# Predictions of a model fitted to DFT for possibly hypothetical materials

At the ML-r²SCAN level, Li4Mg6Ca (space group P-6m2) shows a luminous transmittance T_lum for a 10 nm thin film of 39.7 %.
According to ML-r²SCAN+rVV10, Bi3Tl4SbSe8 (space group R-3m) has a single-crystal elastic constant C12 of 27 GPa.
At the ML-r²SCAN level, Ru3Ta3N (space group Fd-3m) shows a luminous transmittance T_lum for a 10 nm thin film of 13.7 %.
At the ML-r²SCAN level, NbP (space group P63/mmc) (remark: probably metallic, and in good metals electrons carry most of the heat) shows a minimum lattice thermal conductivity of 1.33 W/mK.